These calculated values have been blurred a little, so none is exact.

Property: lowest calculated energy vs. the NN pair (charge 0, separation 3.9 Å); system: the O_N–B_Si center in sinoite (Si2N2O); approximate r²SCAN value: about 1.21 eV.
Turning to gallium occupying Ge or Si lattice sites at the interface of Si0.5Ge0.5 on (111)-oriented silicon (sheet concentration of 1.95×10¹⁴ atoms/cm²) (remark: the alloy is an ordered stand-in), the approximate HSE dopant energy on the Si sublattice deep inside Si0.5Ge0.5, relative to the primary interface site amounts to about -0.03 eV.
Within approximate HSE, the binding energy Eb for neutral defects (energy released on pairing) for Si on C's site next to interstitial O in 4H-SiC (P63mc) comes to 1.11 eV.
As for AgCu2PS4(110) on ZrSiO4(110), the conduction band offset of the film with respect to the substrate with approximate r2SCAN+rVV10 with HSE06 band edges comes out at about -0.48 eV.
For the binding energy Eb for neutral defects (energy released on pairing) of the Si_Ga–O_N center in GaN, approximate HSE yields -0.6 eV.
Modelling PtGe2 on CdSe(0001) (remark: this method failed a lab check: a barrier's change between two contacts on one III–V crystal; this method failed a lab check: a barrier's change between two nitrides or other such compounds on Si or Ge) with approximate r2SCAN with HSE06 band edges, one finds that the Schottky barrier Φn is about 0.71 eV.
Method: approximate HSE; property: binding energy Eb for neutral defects (energy released on pairing); structure: the H_i–B_C center in 3C-SiC; value: about 3.24 eV.
Evaluating the metastable Ec − ε(3-/2-) for Ge on Al's site next to Zn on Al's site in α-Al2O3 (R-3c) with approximate HSE gives about -0.11 eV.
In the approximate r2SCAN+rVV10 with HSE06 band edges description of a ThN(100)/ScAlN2(010) [wurtzite (10-10)] Schottky contact (remark: this method failed a lab check: a barrier's change between two metals on one substrate), the Schottky barrier Φn is 1.4 eV.
